Approximate values: calculated results with some random noise added.

Note that the approximate HSE06 energy change on moving the impurity from the main interface site to the Ge site in the bulk of Si0.5Ge0.5 for Sb substituting for Ge or Si at the interface between Si0.5Ge0.5 and the Ge(001) substrate (1.55×10¹⁴ atoms/cm²) (remark: the alloy is an ordered stand-in) is about -0.07 eV.
For arsenic occupying germanium or silicon sites at the interface of silicon grown on (001)-oriented Si0.75Ge0.25 (1.66×10¹⁴ atoms/cm²) (remark: the alloy is an ordered stand-in), the approximate r²SCAN relative energy when substituting for Si in the first Si atomic layer (main interface site = 0) is 0.0 eV.
With approximate HSE06, the E_rel (replacing Sb, GaSb atomic layer 3, ref. main interface site) for C in place of Sb at the interface of InAs on GaSb(001) (1.33×10¹⁴ per cm²) is about 0.1 eV.
The E_rel (replacing P, In0.5Ga0.5P atomic layer 3, ref. main interface site) for Sb in place of P at the interface of In0.5Al0.5P on In0.5Ga0.5P(001) (1.55×10¹⁴ per cm²), according to approximate r²SCAN, is -0.06 eV.
Q: What is the approximate HSE06 energy with respect to the main interfacial site when replacing arsenic in the first atomic layer of In0.5Ga0.5As for Sb replacing As or P at the interface of In0.5Ga0.5As grown on InP(001) (1.43×10¹⁴ atoms/cm²)? A: about -0.03 eV.
For the energy of the interstitial configuration in the interior of germanium, measured from the primary interface site for the O interstitial at the interface between Ge and the Si(001) substrate (1.69×10¹⁴ atoms/cm²) (remark: a nearly equal site gives another shift), the approximate r²SCAN value is about 1.68 eV.
The value we adopt for the approximate HSE06 energy change on moving the impurity from the main interface site to the P site in the bulk of In0.5Al0.5P of substitutional O on the P site at the In0.5Al0.5P/In0.5Ga0.5P(001) interface (1.55×10¹⁴ atoms/cm²) is about -0.02 eV.
The approximate HSE06 number for the energy change on moving the impurity from the main interface site to the Ge site in the bulk of Si0.5Ge0.5 of an interfacial N_Ge or N_Si defect in the Si0.5Ge0.5/Si(001) heterostructure (1.69×10¹⁴ atoms/cm²) (remark: another sort of site lies lower; the alloy is an ordered stand-in) is 0.3 eV.
For reference, the approximate r²SCAN energy change on moving the impurity from the main interface site to the Si site in the bulk of Si0.5Ge0.5 for Te in place of Ge or Si at the interface of Si0.5Ge0.5 on Si(001) (1.69×10¹⁴ per cm²) (remark: the alloy is an ordered stand-in) is 0.06 eV.
